Machine-learning estimates, not calculations

Task: estimate the estimated r²SCAN+rVV10 result for Amm2 KNbO3(010) on I4/mmm Ba2ZrO4(001).
Answer: work of separation per unit area 0.58 J m-2

Task: estimate the estimated r²SCAN+rVV10 result for P63mc AlN(10-10) on R-3m SrNiF6(10-10).
Answer: work of separation per unit area 1.66 J m-2

Q: What does estimated r²SCAN+rVV10 give for a rock-salt PaN(111)/6H SiC(0001)A stack (remark: this method failed a lab check: work of separation)?
A: The work of separation per unit area is 4.37 J m-2.

Task: estimate the estimated r²SCAN+rVV10 result for a cubic LaRu2(100)/rhombohedral As(0001) stack.
Answer: work of separation per unit area 1.88 J m-2

Q: What does estimated r²SCAN+rVV10 give for a B2 HoRh(110)/cubic BaSe(100) stack (remark: this method failed a lab check: work of separation)?
A: The work of separation per unit area is 0.91 J m-2.

Q: What does estimated r²SCAN+rVV10 give for Pbam Y4C5(010) on Pnma Cr3C2(001)?
A: The work of separation per unit area is 3.62 J m-2.

Task: estimate the estimated r²SCAN+rVV10 result for Fm-3m ThN(111) on P63/mmc Mg(10-11).
Answer: work of separation per unit area 1.77 J m-2

Task: estimate the estimated r²SCAN+rVV10 result for the Ru(0001)/bismite-type Bi2O3(010) interface (remark: this method failed a lab check: a work of adhesion's change between two substrates).
Answer: interface separation energy 1.17 J m-2

Task: estimate the estimated r²SCAN+rVV10 result for a cubic CoAl2O4(100)/perovskite CaSnO3(010) stack.
Answer: work of separation per unit area 2.68 J m-2

Task: estimate the estimated r²SCAN+rVV10 result for a tetragonal Nb4N5(100)/monoclinic MgV2O6(10-1) stack (remark: this method failed a lab check: work of separation).
Answer: work of separation per unit area 1.65 J m-2

Q: What does estimated r²SCAN+rVV10 give for the Ni(111)/ruthenium diboride-type RuB2(110) interface (remark: this method has passed no lab check, and failed one on pairs that react)?
A: The interface separation energy is 4.35 J m-2.

Task: estimate the estimated r²SCAN+rVV10 result for a fcc Pb(100)/rhombohedral Ba2NF(01-12) stack (remark: this method failed a lab check: work of separation).
Answer: work of separation per unit area 0.57 J m-2

Task: estimate the estimated r²SCAN+rVV10 result for Pm-3n Nb3Sn(110) on P-6m2 NbN(10-10).
Answer: work of separation per unit area 3.81 J m-2

Task: estimate the estimated r²SCAN+rVV10 result for a WC-type MoP(0001)/bcc Nb(100) stack.
Answer: work of separation per unit area 4.9 J m-2

Q: What does estimated r²SCAN+rVV10 give for I4/mcm Fe2B(211) on Fm-3m YSe(100)?
A: The work of separation per unit area is 1.87 J m-2.

Q: What does estimated r²SCAN+rVV10 give for Pm-3m NdCd(100) on Pm-3n Nb3Te(100)?
A: The work of separation per unit area is 3.21 J m-2.

Q: What does estimated r²SCAN+rVV10 give for a hexagonal Tb(10-11)/orthorhombic Hf3AlN(021) stack?
A: The work of separation per unit area is 3.13 J m-2.

Task: estimate the estimated r²SCAN+rVV10 result for a cubic CaSe(100)/rhombohedral Al4C3(0001) stack.
Answer: work of separation per unit area 0.52 J m-2

Task: estimate the estimated r²SCAN+rVV10 result for a cubic LiCl(100)/orthorhombic Sr2SnS4(100) stack.
Answer: work of separation per unit area 0.34 J m-2

Task: estimate the estimated r²SCAN+rVV10 result for a C15 LuIr2(111)/cubic YB12(111) stack.
Answer: work of separation per unit area 6.08 J m-2

Q: What does estimated r²SCAN+rVV10 give for Fm-3m Au(100) on P4/nmm BaHI(001) (remark: this method failed a lab check: work of separation)?
A: The work of separation per unit area is 0.54 J m-2.

Task: estimate the estimated r²SCAN+rVV10 result for a hexagonal Hf(0001)/β-K2SO4(100) stack (remark: this method failed a lab check: work of separation).
Answer: work of separation per unit area 0.6 J m-2

Q: What does estimated r²SCAN+rVV10 give for a hexagonal YGa2(10-11)/rock-salt LiF(100) stack (remark: this method failed a lab check: work of separation)?
A: The work of separation per unit area is 0.55 J m-2.

Q: What does estimated r²SCAN+rVV10 give for a cubic ZrC(100)/orthorhombic Ba2ZnAs2(010) stack (remark: this method failed a lab check: work of separation)?
A: The work of separation per unit area is 0.7 J m-2.